Values estimated by a neural network for known or invented materials (not simulated directly).

BaSrMo2O6 (Amm2), (011) surface / ML-r2SCAN / surface energy per unit area: 1.3 J/m2
SrGeO3/KTaO3 on Ba0.5Sr0.5HfO3(001) / an ML model of a dielectric-dependent hybrid with spin–orbit coupling (remark: this method failed a lab check) / valence band offset (SrGeO$_3$ relative to KTaO$_3$): 0.4 eV